tetragonal MgSc8Se4 [I4/m]; ML-r²SCAN; formation energy from the elements -1.0 eV per atom
triclinic ordered Li4Sr1.5Ca1.5Zr2N6 [P-1]; ML-r²SCAN; formation energy from the elements -1.2 eV per atom